# Predictions of a model fitted to DFT for possibly hypothetical materials (not first-principles results)

crystal & space group & system & functional & remark & result \\
\hline
Rb2ZrGa2Se8 & Cc & - & ML-r²SCAN+rVV10 shifted to the HSE06 gap & - & optical anisotropy Δn in the long-wavelength limit 0.258 \\
BaW₂O₅ & C2/m, No. 12 & - & ML-r2SCAN & - & ρ_calc 8.74 g/cm3 \\
Mn2Pd6B & P-3m1 & - & ML-r2SCAN & - & interband ε2 at 0.75 eV 30.4 \\
NaEr₄ZrGe₄Te₄Rh & P3̄m1, No. 164 & - & ML-r2SCAN & - & interband ε2 at 1 eV 12.7 \\
Be₇H₁₄I₂O₄ & P1̄, No. 2 & - & ML-r²SCAN+rVV10 & - & single-crystal elastic constant C11 43 GPa \\
Y₃Ni₄BiI₄O₂₄ & P2₁/c, No. 14 & - & ML-HSE06 & - & ρ_calc 6.14 g/cm3 \\
MgFeTe₂ & Pmc2₁, No. 26 & iron antisite on the tellurium site (Fe_Te), in the growth that favours it most & ML-r²SCAN+rVV10 with HSE06 band edges & further charges may be stable & formation energy in the +2 charge state with the Fermi level at the valence band maximum 2.00 eV \\
Cu₅SF₂ & Cm, No. 8 & - & ML-r2SCAN & - & Re(ε) at 633 nm 5.1 \\
ReP₈H₂₂C₂₂IO₂ & R3, No. 146 & - & ML-r²SCAN+rVV10 & - & energy separation to the next conduction band 0.10 eV \\
Ti₇Mn₁₆MoAs₈O₄₈ & P3, No. 143 & - & ML-r²SCAN+U and HSE06 & - & ionic part of the relative permittivity 12.1 \\
Mn8Be3FeAg4 & P4/mmm & - & ML-r2SCAN & - & reflectance at the dip 45.8 % \\
GaIrO3 & R-3 & - & ML-r²SCAN shifted to the HSE06 gap & - & direct optical absorption coefficient α at λ = 589 nm 0.0 per μm \\
FeP₂WS₁₀ & P2₁2₁2₁, No. 19 & - & ML-r²SCAN+U & - & vibrational free energy at 50 K 49.7 meV atom⁻¹ \\
SrY₂Mg & Fdd2, No. 43 & - & ML-r2SCAN & - & plasma frequency along the direction where it is highest 1.90 eV \\
Sn₆MnSi & Pm3̄, No. 200 & - & ML-r2SCAN & - & bare intraband plasma frequency ħω_p 2.64 eV \\
MgAs₄O₉ & P4/n, No. 85 & at 300 K & ML-r²SCAN+U & - & median speed of heat-carrying phonons 2.53 km/s \\